Learned estimates of DFT results for materials that may not exist:

Task: estimate the ML-DFT (r2SCAN) result for the orthorhombic MgFeGa (1 7 0) surface [Cmcm, #63].
Answer: work function 3.92 eV

Task: estimate the ML-DFT (r2SCAN) result for amorphous SiO<sub>2</sub>/HfO<sub>2</sub> with a mixed-oxide dipole layer (75% Zr, 25% Sr) (remark: a learned potential made the glass; this method failed a lab check; the HfO2 is largely crystalline).
Answer: ΔVt -0.417 V

Task: estimate the ML-r²SCAN+rVV10 with HSE06 band edges result for P21/c As2Se3(010) on P63/mmc MoTe2(0001).
Answer: valence band lineup (As<sub>2</sub>Se<sub>3</sub> measured from MoTe<sub>2</sub>) -0.46 eV

Q: What does ML-HSE06 with spin–orbit coupling give for the interface of In<sub>0.125</sub>Ga<sub>0.875</sub>As with In<sub>0.375</sub>Ga<sub>0.625</sub>As<sub>0.5</sub>P<sub>0.5</sub> (substrate: GaAs(001)) (remark: this method failed a lab check)?
A: The conduction band lineup (In<sub>0.375</sub>Ga<sub>0.625</sub>As<sub>0.5</sub>P<sub>0.5</sub> measured from In<sub>0.125</sub>Ga<sub>0.875</sub>As) is 0.10 eV.